Estimated by a model fitted to DFT

ML-estimated r2SCAN+rVV10 gives the NiTe2(0001)/Ba2PCl(10-14) interface (remark: this method failed a lab check: work of separation) an interfacial work of separation of 0.7 J/m2.
ML-estimated r2SCAN+rVV10 predicts that Ru(0001) bonded to corundum-structured Ga2O3(0001) (remark: this method failed a lab check: a work of adhesion's change between two substrates) has an interfacial work of separation of 1.6 J/m2.
ML-estimated r2SCAN+rVV10 predicts that Pbam Y4C5(110) on Pmmn CuTe(001) has an interfacial work of separation of 1.1 J/m2.
ML-estimated r2SCAN+rVV10 gives F-43m InP(110) on Pnma PrScO3(001) an interfacial work of separation of 1.3 J/m2.
ML-estimated r2SCAN+rVV10 gives the K2PtCl6(110)/InSb(100) interface an interfacial work of separation of 0.3 J/m2.
ML-estimated r2SCAN+rVV10 gives Pm-3m PrB6(111) on P63/mmc InGaO3(0001) (remark: this method failed a lab check: work of separation) an interfacial work of separation of 1.3 J/m2.
ML-estimated r2SCAN+rVV10 gives the InAs(110)/ZnGeP2(110) interface an interfacial work of separation of 0.9 J/m2.
ML-estimated r2SCAN+rVV10 gives Imm2 Cu2SnTe3(010) on P63/mmc Mg(0001) an interfacial work of separation of 0.8 J/m2.